Surrogate-model predictions

We ran ML-estimated HSE06 on the nearest-neighbour pair of substitutional La on the C site and a single O interstitial in 4H-SiC and found that its binding energy (positive if they attract) (Fermi level at mid-gap) is 1.73 eV.
When interstitial vanadium adjacent to titanium on the hafnium site in monoclinic hafnium oxide is calculated with estimated HSE (remark: shallow levels aren't counted), the (2+/1+) thermodynamic transition level below the conduction band edge is 2.74 eV.